These calculated values have been blurred a little, so none is exact

crystal, symmetry, system, theory, remark, result
HfO2, Pca21, nearest-neighbor pair of a vacant O site and a missing Hf atom, approximate HSE06, -, thermodynamic charge transition level (-2/-3) from the valence band 5.35 eV
monoclinic ZrO2, -, Ge_Zr-N_O complex, approximate HSE06, -, "+4/+3 level, VBM-referenced 1.31 eV"
4H-SiC, -, first-neighbour pair formed by substitutional O on the C site and an extra F atom between lattice sites, approximate HSE06, at or just beyond a band edge in HSE06, transition level above valence band (0/-1) 3.02 eV
wurtzite AlN, -, lithium substituting for aluminum, approximate HSE06, -, "0/-1 level, VBM-referenced 1.11 eV"
beta-Si3N4, P63/m, complex of C substituting for N and one Ge atom in place of a host Si atom at nearest-neighbour separation, approximate HSE06, -, transition level for +1/0 relative to the VBM 1.34 eV
bulk hexagonal BN, -, O substituting for N paired with interstitial H, approximate HSE06, -, "+1/0 level, VBM-referenced 1.17 eV"
zinc-blende SiGe, -, "As on the Si site next to a F interstitial, an ordered alloy", approximate HSE06, As_Si–F_i(+2) can rearrange into a lower defect, +2/0 level relative to the VBM -0.27 eV